## Li3InP2 (I-42d)
ML-r²SCAN and PBEsol+U results
static relative permittivity: 16.2

## In7SbSe20 (Cm)
ML-r²SCAN and r²SCAN+rVV10 results
static relative permittivity: 20.4

## KLiBaMgP2 (Pmma)
ML-r²SCAN results
static relative permittivity: 13.8

## Ga9SiBiS15 (C2)
ML-r²SCAN and r²SCAN+rVV10 results
static relative permittivity: 12.1

## Ba3BiCrTi3O12 (R3m)
ML-PBEsol+U results
static relative permittivity: 71

## BaGeAu2Se4S3 (I222)
ML-r²SCAN+rVV10 results
static relative permittivity: 11.4

## K2BaGe2Cl2O12 (Pc)
ML-r²SCAN results
static relative permittivity: 7.8

## Ga4SeS3 (R3m)
ML-r²SCAN+U+rVV10 and HSE06 results
static relative permittivity: 8.3

## BaCrNF5 (Cm)
ML-HSE results
static relative permittivity: 7.6

## H23C25SN13 (P2_1/m)
ML-r²SCAN and r²SCAN+rVV10 results
static relative permittivity: 3.87

## Fr4Na3LiC4O12 (P-1)
ML-r²SCAN results
static relative permittivity: 7.6

## N4H8Br2NpO3 (C2/c)
ML-r²SCAN+rVV10 and HSE06 results
static relative permittivity: 7.0

## CdC4O4 (I4/mcm)
ML-HSE results
static relative permittivity: 7.2

## La7SiSe7I2F7 (P-1)
ML-r²SCAN and r²SCAN+rVV10 results
static relative permittivity: 16.0

## CuGa6AsS5 (P31m)
ML-r²SCAN results
static relative permittivity: 10.2

## potassium lanthanum double tungstate (KLaW2O8) (I-4)
ML-r²SCAN results
static relative permittivity: 10.7

## rubidium copper trichloride (RbCuCl3) (P6_122)
ML-r²SCAN+rVV10 and HSE06 results
static relative permittivity: 6.46

## CaBiBSe4 (C2/m)
ML-r²SCAN and r²SCAN+rVV10 results
static relative permittivity: 24.0

## Li2GdScCO2 (R3m)
ML-r²SCAN results
static relative permittivity: 53.0

## TaCrO4 (C2/m)
ML-r²SCAN+U and HSE06 results
static relative permittivity: 12.2

## TlAg47S24 (Amm2)
ML-r²SCAN and r²SCAN+rVV10 results
static relative permittivity: 14.5

## Ra2ZnUO6 (P2/c)
ML-r²SCAN+U and HSE06 results
static relative permittivity: 17.5

## NdLu2BiO6 (P-1)
ML-PBE0 results
static relative permittivity: 24.1

## PtSn3Se8 (R-3m)
ML-r²SCAN and r²SCAN+rVV10 results
static relative permittivity: 15.4

## Sr2Zn4WO9 (P1)
ML-r²SCAN results
static relative permittivity: 14.9

## Zn2SnS2Cl4 (P-4m2)
ML-r²SCAN+rVV10 and PBEsol+U results
static relative permittivity: 6.9

## K2Ge2Se3Br10 (I4_1/acd)
ML-r²SCAN+rVV10 and PBEsol results
static relative permittivity: 7.9

## perovskite sodium nickel trifluoride
ML-r²SCAN+U and HSE06 results
static relative permittivity: 6.08

## GdSc3Cd2In2Ga2O14 (P-1)
ML-r²SCAN results
static relative permittivity: 17.5

## Li15Hf3Sc15Ti2Se40 (Ama2)
ML-r²SCAN and HSE06 results
static relative permittivity: 21.0

## BaPd4O8 (R-3m)
ML-r²SCAN+rVV10 results
static relative permittivity: 11.6

## KPbB5O9 (P21/c)
ML-r²SCAN results
static relative permittivity: 7.5